Surrogate-model predictions

Formula; Space group; Case; Functional; Binding energy ((S_O–Beᵢ)⁸⁺ formed from S_O⁶⁺ + Beᵢ²⁺, positive if bound) [eV]
monoclinic HfO2; P21/c; S on O's site next to interstitial Be; ML-estimated hybrid DFT (HSE06); -2.08